Rough figures, taken from calculations and perturbed at random

{"formula": "cubic BN", "case": "interstitial Cr atoms with charge +2, unpaired electrons: 2", "xc": "approximate r2SCAN", "migration energy (in all three dimensions) [eV]": 2.22}
{"formula": "SiC", "sg": "P63mc", "case": "O_C–V_C complex [+2], 4H", "xc": "approximate HSE06", "diffusion barrier (within the (0 0 1) plane) [eV]": 4.36}
{"formula": "CdTe", "case": "interstitial As atom [-1], zinc-blende", "xc": "approximate r2SCAN", "energy barrier for diffusion (excluding formation) (in all three dimensions) [eV]": 0.61}